Approximate values from a learned model for real and hypothetical materials:

At the ML-r2SCAN+U level, monoclinic RbBaBiF6 (Cc, no. 9) shows an elastic constant (C13) of 28 GPa. At the ML-DFT-r2SCAN level, monoclinic Ba2Ta6Sb4O23 (C2/m, no. 12) shows an elastic constant (C13) of 62 GPa. According to ML-DFT-r2SCAN, Cu2SnF6 (Pnnm) has an elastic constant (C13) of 19 GPa. According to ML-DFT-r2SCAN, monoclinic Ba3Rh2O8F (C2/c, no. 15) has an elastic constant (C13) of 47 GPa. According to ML-DFT-r2SCAN, monoclinic Sr2Ga2Ge3 (C2/m, no. 12) has an elastic constant (C13) of 25 GPa. According to ML-DFT-r2SCAN, tetragonal Sc4In2O (I4/mmm, no. 139) has an elastic constant (C13) of 45 GPa. According to ML-DFT-r2SCAN, orthorhombic CdP (Pbca, no. 61) has an elastic constant (C13) of 44 GPa. At the ML-DFT-r2SCAN level, tetragonal PdFe2Co3 (P4/mmm, no. 123) shows an elastic constant (C13) of 156 GPa. According to ML-DFT-r2SCAN, monoclinic Sc5CS5 (C2/m, no. 12) has an elastic constant (C13) of 48 GPa. At the ML-DFT-r2SCAN level, monoclinic Y4Zn2PdSe11 (C2/c, no. 15) shows an elastic constant (C13) of 40 GPa. At the ML-DFT-r2SCAN level, tetragonal Sr3MgAl13Ga2Ag7 (I-4m2, no. 119) shows an elastic constant (C13) of 48 GPa. According to ML-DFT-r2SCAN, triclinic La3Ti3ZnNi2Sn6 (P-1, no. 2) has an elastic constant (C13) of 51 GPa. At the ML-r2SCAN+rVV10 and r2SCAN level, Ca2Hf3HgS9 (P42/nmc) shows an elastic constant (C13) of 49 GPa. According to ML-DFT-r2SCAN, tetragonal ScRh4Zn8 (I4/mmm, no. 139) has an elastic constant (C13) of 92 GPa. At the ML-r2SCAN+rVV10 level, tetragonal Ba5PtTe4 (I4/mmm, no. 139) shows an elastic constant (C13) of 8 GPa. At the ML-DFT-r2SCAN level, tetragonal ThW2Si2C (P4/mmm, no. 123) shows an elastic constant (C13) of 117 GPa. According to ML-DFT-r2SCAN, Ca2LaAl3Zn10Ni12 (R-3m) has an elastic constant (C13) of 72 GPa. According to ML-r2SCAN+rVV10, trigonal Sr3SeTe2 (P-3m1, no. 164) has an elastic constant (C13) of 27 GPa. At the ML-r2SCAN+U level, Sr2Ti2CoPb3O10 (R3m) shows an elastic constant (C13) of 59 GPa. At the ML-DFT-r2SCAN level, tetragonal Hf4PdZn3 (P4/mmm, no. 123) shows an elastic constant (C13) of 118 GPa. At the ML-DFT-r2SCAN level, triclinic SrSc2(SeO3)4 (P-1, no. 2) shows an elastic constant (C13) of 31 GPa. According to ML-DFT-r2SCAN, monoclinic Nb2Se2S (P21/m, no. 11) has an elastic constant (C13) of 44 GPa. According to ML-DFT-r2SCAN, HfPd6In (P4/mmm) has an elastic constant (C13) of 146 GPa. At the ML-DFT-r2SCAN level, hexagonal NiPd5 (P-6m2, no. 187) shows an elastic constant (C13) of 127 GPa.